Neural-network predictions for known or invented materials (not calculations):

Crystal  Theory  Remark  Result
L-Mg2NF(001)/tetragonal LaOF(100) interface  ML-r²SCAN+rVV10 with HSE06 band edges  -  valence band step from LaOF to Mg2NF 2.0 eV
trigonal MgBr2(0001)/trigonal Ho2O2Se(0001) interface  ML-r²SCAN+rVV10 with HSE06 band edges  4f levels left out  valence band step from Ho2O2Se to MgBr2 -3.5 eV
cubic TiCoSb(110)/C-type Lu2O3(100) interface  ML-r²SCAN+rVV10 with HSE06 band edges  -  valence band step from Lu2O3 to TiCoSb 3.1 eV
R-3m KLaS2(10-14) on I-4 Cu2ZnSnS4(100)  ML-r²SCAN+rVV10 with HSE06 band edges  -  valence band step from Cu2ZnSnS4 to KLaS2 -0.2 eV
cubic SiC2N4(110)/rhombohedral GaF3(01-12) interface  ML-r²SCAN+rVV10 with HSE06 band edges  -  valence band step from GaF3 to SiC2N4 4.3 eV
trigonal AlPO4(10-10)/orthorhombic GeS(100) interface  ML-r²SCAN+rVV10 with HSE06 band edges  -  valence band step from GeS to AlPO4 -5.6 eV
Pnma GeS(001) on Fm-3m LiF(100)  ML-r²SCAN+rVV10 with HSE06 band edges  -  valence band step from LiF to GeS 4.4 eV
monoclinic PrNbO4(010)/trigonal TiS2(0001) interface  ML-r²SCAN+rVV10 with HSE06 band edges  4f levels left out  valence band step from TiS2 to PrNbO4 -1.9 eV
tetragonal AlGaAs2(001) [zincblende (100)]/wurtzite-stannite Cu2MgSiSe4(010) interface  ML-r²SCAN+rVV10 with HSE06 band edges  -  valence band step from Cu2MgSiSe4 to AlGaAs2 0.9 eV
orthorhombic V2MoO8(100)/tetragonal BaTe3(100) interface, lattice match 2  ML-r²SCAN+rVV10 with HSE06 band edges  -  valence band step from BaTe3 to V2MoO8 -1.8 eV
δ-ZnCl2(010)/cubic Si(110) interface  ML-r²SCAN+rVV10 with HSE06 band edges  -  valence band step from Si to ZnCl2 -3.4 eV
tetragonal AgAlS2(110)/rhombohedral KBrO3(11-20) interface  ML-r²SCAN+rVV10 with HSE06 band edges  -  valence band step from KBrO3 to AgAlS2 1.9 eV
tetragonal SrHBr(001)/HfO2(010) [Pbca] interface  ML-r²SCAN+rVV10 with HSE06 band edges  -  valence band step from HfO2 to SrHBr 1.4 eV
orthorhombic RbO(001)/cubic ZnS(110) interface  ML-r²SCAN+rVV10 with HSE06 band edges  -  valence band step from ZnS to RbO 2.7 eV
cubic CdS(110)/cubic AgBr(100) interface  ML-r²SCAN+rVV10 with HSE06 band edges  -  valence band step from AgBr to CdS -0.4 eV
cubic KBr(100)/tetragonal BaO2(110) interface, lattice match 2  ML-r²SCAN+rVV10 with HSE06 band edges  -  valence band step from BaO2 to KBr -1.4 eV
tetragonal BiOBr(001)/tetragonal SrWO4(001) interface  ML-r²SCAN+rVV10 with HSE06 band edges  -  valence band step from SrWO4 to BiOBr 0.3 eV
rhombohedral BaSnF6(11-20)/cubic ZnGa2O4(110) interface  ML-r²SCAN+rVV10 with HSE06 band edges  -  valence band step from ZnGa2O4 to BaSnF6 -3.2 eV
chalcopyrite MgGeAs2(001)/rhombohedral B(10-11) interface  ML-r²SCAN+rVV10 with HSE06 band edges  -  valence band step from B to MgGeAs2 -0.3 eV
cubic SrN2O6(110)/trigonal Hf2N2S(0001) interface, lattice match 2  ML-r²SCAN+rVV10 with HSE06 band edges  -  valence band step from Hf2N2S to SrN2O6 -3.8 eV
perovskite KTaO3(110)/monoclinic BiS2(10-1) interface  ML-r²SCAN+rVV10 with HSE06 band edges  -  valence band step from BiS2 to KTaO3 -2.2 eV
monoclinic ScTaO4(010)/tetragonal BaTiO3(110) interface  ML-r²SCAN+rVV10 with HSE06 band edges  -  valence band step from BaTiO3 to ScTaO4 -0.5 eV
spinel ZnCr2O4(100)/trigonal CaCd2P2(0001) interface  ML-r²SCAN+rVV10 with HSE06 band edges  -  valence band step from CaCd2P2 to ZnCr2O4 -1.9 eV
F-43m AlP(110) on I-42d ZnGeAs2(110)  ML-r²SCAN+rVV10 with HSE06 band edges  -  valence band step from ZnGeAs2 to AlP -1.3 eV